Estimates, from a fitted model

For each compound: ML-estimated band gap [eV]; ML-estimated Debye temperature [K]; ML-estimated Young's modulus [GPa]; ML-estimated ΔH_f [eV per atom]; ML-estimated highest Γ-point phonon frequency [meV]
Sm1.98Sb0.02MgS4, 2.77 281 70 -2.12 43
Rb2TeBr4I2, 1.67 123 18 -1.04 24
BaCl0.18F1.82, 8.80 276 62 -4.09 40
CsGe0.8Si0.2La3O7, 4.95 344 110 -3.21 100
Te24Br9I3, 1.05 143 27 -0.16 24
Mg1.03Ga1.94Co0.04O4 (#227), 4.48 623 230 -2.53 89
Pb0.81Sn0.19S (#62), 1.15 194 55 -0.49 30
B6H6BrO6, 6.16 320 25 -1.29 390
Na2DyAg6PO7, 2.19 257 66 -1.47 100
Sc0.4Fe1.6SiO5, 2.45 633 190 -2.51 120
Ba2NdTaO6 (#12), 4.39 345 150 -3.42 98
Yb0.2Br0.8Ga2, 1.18 197 46 -0.60 31
Cu2HgSn0.95Si0.05S4, 0.97 243 65 -0.40 50
FeSe0.74S0.26, 0.82 218 54 -0.41 43
Ge0.3Si0.7SeS, 2.51 215 30 -0.61 72
LuBi3Se6, 0.49 178 52 -0.70 23